ML-r²SCAN gives Mo4 Nb9 Si2 Ti1 in No. 175 a free-carrier plasma frequency of 2.90 eV.
ML-r²SCAN predicts that Co2 Ge5 Se9 Ti3 in No. 8 has a free-carrier plasma frequency of 0.94 eV.
ML-r²SCAN predicts that intermetallic FeNi₂Pd₅ in No. 55 has a free-carrier plasma frequency of 5.25 eV.
ML-r²SCAN predicts that intermetallic Y₄Ni₃Li in No. 25 has a free-carrier plasma frequency of 3.15 eV.
ML-r2SCAN+rVV10 predicts that AlTaS4 in P2/m has a free-carrier plasma frequency of 0.53 eV.
ML-r²SCAN gives iron tin antimonide (Fe₄SnSb) in No. 189 a free-carrier plasma frequency of 3.77 eV.
ML-r²SCAN gives Ge16 In1 Ni47 Si4 in No. 2 a free-carrier plasma frequency of 2.27 eV.
ML-r2SCAN, from the Fermi surface predicts that Sr2Si in I4/mmm has a mean intraband plasma frequency of 1.01 eV.
ML-r²SCAN gives hafnium zinc gallium carbide (Hf₆ZnGa₃C₄) in No. 166 a free-carrier plasma frequency of 3.48 eV.
ML-r²SCAN gives Sr8YAl7Cu6Ni2 in R3m a free-carrier plasma frequency of 2.82 eV.
ML-r²SCAN gives P1 Pd6 Sb2 in No. 189 a free-carrier plasma frequency of 4.35 eV.
ML-r²SCAN gives intermetallic Sc₂Ni₃Ir₃ in No. 47 a free-carrier plasma frequency of 4.40 eV.
ML-r²SCAN gives Au1 Ga1 Ge2 Sr4 in No. 121 a free-carrier plasma frequency of 1.85 eV.
ML-r²SCAN gives sodium lanthanum arsenide (Na₃LaAs) in No. 129 a Drude plasma frequency calculated with r2SCAN of 3.01 eV.
ML-r²SCAN gives intermetallic Y₄ScPd₅ in No. 123 a free-carrier plasma frequency of 5.57 eV.
ML-r²SCAN predicts that Hf3Zr3Sb4C4 in I4/mmm has a free-carrier plasma frequency of 3.99 eV.
ML-r²SCAN predicts that ordered Mg₁.₅Zn₄.₅Pd in No. 71 has a free-carrier plasma frequency of 5.86 eV.
ML-r²SCAN predicts that intermetallic Zr₄ZnTi₃ in No. 139 has a free-carrier plasma frequency of 2.56 eV.
ML-r2SCAN+rVV10 predicts that Bi2PAs in R3m has a free-carrier plasma frequency of 1.44 eV.
ML-r2SCAN, from the Fermi surface predicts that zirconium rhodium antimonide (ZrRh₃Sb₂) in No. 194 has a mean intraband plasma frequency of 3.32 eV.
ML-r²SCAN predicts that intermetallic YNbRu₂ in No. 123 has a free-carrier plasma frequency of 3.90 eV.
ML-r2SCAN+rVV10 predicts that Pd3GaSe6 in R3 has a free-carrier plasma frequency of 2.35 eV.
ML-r²SCAN predicts that magnesium tin antimonide (Mg₃Sn₄Sb) in No. 166 has a free-carrier plasma frequency of 6.76 eV.
ML-r²SCAN predicts that Sr2PtBi2 in C2/m has a free-carrier plasma frequency of 2.53 eV.
ML-r²SCAN gives intermetallic Sc₆Al₂₄Ag₈Au in No. 123 a free-carrier plasma frequency of 3.45 eV.
ML-r²SCAN predicts that ScCo6Ga5 in Cmmm has a free-carrier plasma frequency of 3.46 eV.
ML-r²SCAN gives Ti5Nb5Mo2 in C2/m a free-carrier plasma frequency of 3.53 eV.
ML-r²SCAN gives intermetallic Ce₃Zn₆In₄Au₈ in No. 47 a free-carrier plasma frequency of 3.51 eV.
ML-r²SCAN predicts that Ba5 Co5 Mg1 Sr1 Y12 in No. 8 has a free-carrier plasma frequency of 1.26 eV.
ML-r²SCAN predicts that intermetallic MgNi₆Al₅ in No. 71 has a free-carrier plasma frequency of 6.32 eV.
ML-r²SCAN gives Ru3Co4Ga4 in I-43m a free-carrier plasma frequency of 2.64 eV.
ML-r²SCAN predicts that ScMoGe in Pnma has a free-carrier plasma frequency of 2.95 eV.